Estimates, from a fitted model

# ML-estimated bulk modulus [GPa]; ML-estimated average volume per atom [Å³]; ML-estimated hardness [HV]
MgCd3Te4: 40.0, 33.3, 90
Al2CoSO6: 72, 12.06, 779
Nb2SbN: 164, 15.48, 605
CuNi(IO3)4: 39.4, 14.17, 352
HfMg2FeI10: 15.5, 36.2, 108
BiPbSe2I: 30.9, 31.2, 67
Ru3C: 309, 11.66, 930
NaFe2Ge3O9: 103, 11.98, 709
CaCoPb: 48.1, 22.4, 294
Li3O6N8: 21.2, 11.27, 80
SmZr2: 64, 26.3, 155
LuHO2: 106, 10.62, 620
CrFeSb: 103, 16.00, 512
Si0.99Sn0.01O2: 38.8, 13.02, 1151
Li15Ge4: 28.8, 15.98, 242
La3YTi6PbAu: 67, 23.5, 343
Cs3AgI5: 10.8, 46.8, 44.6
Nd4ZnSi4O15: 137, 12.88, 828
Pr2Ti2O7: 169, 12.41, 980
Hf0.5V0.5Si0.97: 160, 15.06, 1092
PrFeSn5: 69, 23.6, 292
Ta3Ge: 200, 17.09, 955
Zr0.21Nb0.79C0.97: 276, 11.41, 2397
Hf2GaP: 149, 17.83, 562
Sr0.3Nd0.7: 21.0, 40.7, 68
Rb4SiNiCl10: 17.5, 27.9, 104
Mg2.98Er0.02Sb2: 38.6, 26.3, 62
BaY2Al2O7: 152, 12.32, 1122
SrZr(SiO3)3: 117, 13.52, 958
Ba5Sb3: 29.5, 42.1, 148
C2O3: 12.9, 12.28, 271
NaPrO2: 85, 15.32, 477